Estimated by a model fitted to DFT

[ML-r2SCAN+rVV10] Fm-3m NiSi2(110) on P63/mmc Ti2AlN(0001): ideal work of separation = 4.5 J/m2
[ML-r2SCAN+rVV10] Pm-3m PrMg(110) on Pnma La2TiO5(001) (remark: this method failed a lab check: work of separation): ideal work of separation = 1.9 J/m2